Calculated results with some random noise added

approximate HSE predicts that Al_Ge–Al_Ge in rutile germanium(IV) oxide (P4₂/mnm) has a pairing energy (energy cost of separating the pair) for neutral defects of 0.61 eV. approximate HSE predicts that N_O–N_O in zircon (ZrSiO₄) has a pairing energy (energy cost of separating the pair) for (N_O–N_O)⁻² from N_O⁻¹ + N_O⁻¹ of -0.36 eV. approximate HSE gives Al on C's site next to Ge on C's site in C (Fd-3m) a pairing energy (energy cost of separating the pair) for neutral defects of -1.13 eV. approximate HSE predicts that Cuᵢ–N_O in monoclinic hafnium(IV) oxide has a pairing energy (energy cost of separating the pair) for (N_O–Cuᵢ)⁺¹ from N_O⁻¹ + Cuᵢ⁺² of 0.83 eV. approximate HSE predicts that Fᵢ–Ge_Ga in gallium mononitride (remark: F_i can rearrange into a lower defect) has a pairing energy (energy cost of separating the pair) for EF at the VBM of -0.52 eV. approximate HSE gives N on O's site next to interstitial H in Si2N2O (Cmc21) a pairing energy (energy cost of separating the pair) for (N_O–Hᵢ)⁻² from N_O⁻¹ + Hᵢ⁻¹ of -0.37 eV. approximate HSE gives Mg_Al–Hf_Al in aluminium nitride a pairing energy (energy cost of separating the pair) for EF at midgap of 1.02 eV. approximate HSE gives Hf_Ga–Hf_Ga in beta-gallium sesquioxide a pairing energy (energy cost of separating the pair) for EF at midgap of -0.15 eV. approximate HSE gives N_O–Ga_In in bixbyite diindium trioxide a pairing energy (energy cost of separating the pair) for neutral defects of 0.52 eV. approximate HSE predicts that Sn_Ga–B_Ga in gallium monoarsenide has a pairing energy (energy cost of separating the pair) for EF at the VBM of -0.38 eV. approximate HSE gives Vac_Zr–F_O in ordered Hf₀.₅Zr₀.₅O₂ (Pc) (compositionally ordered alloy) (remark: the host may rearrange around F_O–v_Zr(0); F_O–v_Zr can rearrange into a lower defect; the host may rearrange around v_Zr(-1); v_Zr can rearrange into a lower defect) a pairing energy (energy cost of separating the pair) for (F_O–Vac_Zr)⁰ from F_O⁺¹ + Vac_Zr⁻¹ of 1.45 eV. approximate HSE predicts that Fᵢ–Ca_Zr in monoclinic zirconium(IV) oxide (P2₁/c) (remark: Ca_Zr–F_i(-1) can rearrange into a lower defect; the host may rearrange around Ca_Zr–F_i(-1); Ca_Zr–F_i can rearrange into a lower defect; the host may rearrange around Ca_Zr(0); F_i can rearrange into a lower defect) has a pairing energy (energy cost of separating the pair) for (Ca_Zr–Fᵢ)⁻¹ from Ca_Zr⁰ + Fᵢ⁻¹ of 1.69 eV.